Estimates from a network trained on simulations for possibly hypothetical materials (not simulated directly)

Calculations on a neutral Mg-site vacancy in MgY$_4$Ga (space group F$\bar{4}$3m) (magnesium-rich environment) with ML-r²SCAN yield a formation energy of 1.5 eV. With ML-r²SCAN, we obtain for a neutral Zn-site vacancy in H$_6$ZnS$_8$ (space group Fm$\bar{3}$m) (zinc-rich environment) a formation energy of 2.8 eV. Calculations on a neutral Ba-site vacancy in Ba$_2$Al$_2$(B$_2$O$_5$)(BO$_3$)$_2$ (space group C2/c) (barium-rich environment) with ML-r²SCAN yield a formation energy of 11.0 eV. Calculations on a neutral O-site vacancy in CdC$_2$O$_3$ (space group Cmc2$_1$) (oxygen-rich environment) with ML-r²SCAN yield a formation energy of 4.0 eV. With ML-r²SCAN, we obtain for a neutral Mg-site vacancy in MgZr$_3$C$_2$N$_2$ (space group I4/mmm) (magnesium-rich environment) a formation energy of 3.7 eV. Calculations on a neutral Ga vacancy in AgGa (space group Pnma) (Ga-rich) with ML-r²SCAN yield a formation energy of 0.4 eV. Calculations on a neutral In-site vacancy in In$_3$Bi$_2$ (space group C2/c) (indium-rich environment) with ML-r²SCAN+rVV10 yield a formation energy of 0.3 eV. With ML-r²SCAN, we obtain for a neutral O-site vacancy in Ra$_4$Bi$_2$O$_9$ (space group P$\bar{1}$) (oxygen-rich environment) a formation energy of 1.1 eV. Calculations on a neutral Pb-site vacancy in Rh$_5$IrPb$_3$ (space group P4mm) (lead-rich environment) with ML-r²SCAN yield a formation energy of 1.8 eV. Calculations on a neutral Pr-site vacancy in InHf$_2$Pr$_3$ (space group P6$_3$/mmc) (praseodymium-rich environment) with ML-r²SCAN yield a formation energy of 1.8 eV. Calculations on a neutral Si vacancy in LaFe4Si (space group Cmmm) (Si-rich) with ML-r²SCAN yield a formation energy of 3.0 eV. With ML-r²SCAN+rVV10, we obtain for a neutral Ga-site vacancy in Ga$_2$AlTe$_3$ (space group C2/m) (gallium-rich environment) a formation energy of 1.8 eV. Calculations on a neutral S vacancy in Na2SiS3 (space group P21/c) (S-rich) with ML-r²SCAN yield a formation energy of 2.7 eV. Calculations on a neutral Y vacancy in Y2GeO5 (space group P21/c) (Y-rich) with ML-r²SCAN yield a formation energy of 13.9 eV. Calculations on a neutral Te-site vacancy in Cs$_2$HgTe$_2$ (space group Ibam) (tellurium-rich environment) with ML-r²SCAN+rVV10 yield a formation energy of 1.9 eV. Calculations on a neutral Ti-site vacancy in Ir$_2$TiAl (space group I4/mmm) (titanium-rich environment) with ML-r²SCAN yield a formation energy of 3.2 eV. With ML-r²SCAN, we obtain for a neutral Co-site vacancy in Y$_3$CoSi$_3$ (space group C2/m) (cobalt-rich environment) a formation energy of 1.4 eV. Calculations on a neutral Mg-site vacancy in MgSiN$_2$ (space group Pna2$_1$) (magnesium-rich environment) with ML-r²SCAN yield a formation energy of 6.8 eV. Calculations on a neutral O-site vacancy in Cd$_2$OF$_2$ (space group C2/m) (oxygen-rich environment) with ML-r²SCAN yield a formation energy of 3.0 eV. With ML-r²SCAN+U, we obtain for a neutral Ac-site vacancy in Ba$_2$AcTi$_3$Te$_9$ (space group Cmmm) (actinium-rich environment) a formation energy of 4.9 eV. With ML-r²SCAN, we obtain for a neutral O vacancy in LaYO2 (space group R-3m) (O-rich) a formation energy of 6.9 eV. Calculations on a neutral Zn-site vacancy in CdZn$_4$Te$_5$ (space group I$\bar{4}$) (zinc-rich environment) with ML-r²SCAN+rVV10 yield a formation energy of 2.6 eV. Calculations on a neutral Rh-site vacancy in Hf$_5$Rh$_2$Cu$_4$ (space group Pbam) (rhodium-rich environment) with ML-r²SCAN yield a formation energy of 2.9 eV. With ML-r²SCAN+rVV10, we obtain for a neutral O-site vacancy in NbV$_3$O$_{10}$ (space group I422) (oxygen-rich environment) a formation energy of 1.8 eV. With ML-r²SCAN, we obtain for a neutral Tc-site vacancy in HgTcO$_4$F (space group P2$_1$/c) (technetium-rich environment) a formation energy of 9.1 eV. With ML-r²SCAN, we obtain for a neutral Zn-site vacancy in Cu$_2$Zn$_3$O$_4$ (space group Pmc2$_1$) (zinc-rich environment) a formation energy of 3.0 eV. With ML-r²SCAN+rVV10, we obtain for a neutral Sn-site vacancy in Sn$_2$SeS (space group Pmc2$_1$) (tin-rich environment) a formation energy of 1.8 eV. Calculations on a neutral O vacancy in CdZrGeO5 (space group P-1) (O-rich) with ML-r²SCAN yield a formation energy of 3.5 eV. With ML-r²SCAN, we obtain for a neutral C-site vacancy in NaLaYAl$_7$C$_7$ (space group P3m1) (carbon-rich environment) a formation energy of 1.3 eV. Calculations on a neutral Se-site vacancy in NiTe$_7$Se$_8$O$_{32}$ (space group P1) (selenium-rich environment) with ML-r²SCAN yield a formation energy of 3.1 eV. Calculations on a neutral Ga-site vacancy in MgPd$_3$Ga$_2$ (space group P6/mmm) (gallium-rich environment) with ML-r²SCAN yield a formation energy of 1.8 eV. With ML-r²SCAN, we obtain for a neutral Fe-site vacancy in BaFe$_4$S$_4$ (space group P$\bar{3}$m1) (iron-rich environment) a formation energy of 0.1 eV.